# Estimates from a network trained on simulations for materials that may not exist (not calculations)

Calculations on amorphous Si0.24As0.2Te0.35Se0.21 with an ML model of a learned potential yield a density of 4.1 g/cm³.